Estimates from a network trained on simulations for possibly hypothetical materials (not calculations)

formula, theory, remark, n-type Schottky barrier [eV]
HfS2 monolayer/ZrSiSe, ML-r2SCAN+rVV10 with HSE06 band edges, this method failed a lab check, 0.29
WSi2N4 monolayer/Mg (0001), ML-r2SCAN+rVV10 with HSE06 band edges, this method failed a lab check, 0.71
monolayer BiOBr on Ru(0001), ML-r2SCAN+rVV10 with HSE06 band edges, this method failed a lab check, -0.49
GaSe monolayer/WSi2 (110), ML-r2SCAN+rVV10 with HSE06 band edges, this method failed a lab check, 0.68
HfSe2 monolayer/Ta (110), ML-r2SCAN+rVV10 with HSE06 band edges, this method failed a lab check, 0.30
MoSe2 monolayer/Pb (100), ML-r2SCAN+rVV10 with HSE06 band edges, this method failed a lab check, 0.52
monolayer GeSe on Pd(110), ML-r2SCAN+rVV10 with HSE06 band edges, this method failed a lab check, 1.00
PtSe2 monolayer/Au (110), ML-r2SCAN+rVV10 with HSE06 band edges, this method failed a lab check, 0.79
monolayer WSSe (S side down) on graphite, ML-r2SCAN+rVV10 with HSE06 band edges, this method failed a lab check, 0.49
SnSe2 monolayer/ZrC (100), ML-r2SCAN+rVV10 with HSE06 band edges, this method failed a lab check, 0.02
monolayer WSSe (S side down) on Ti2CCl2, ML-r2SCAN+rVV10 with HSE06 band edges, this method failed a lab check, 0.72
PtTe2 monolayer/Pt (111), ML-r2SCAN+rVV10 with HSE06 band edges, this method failed a lab check, 1.02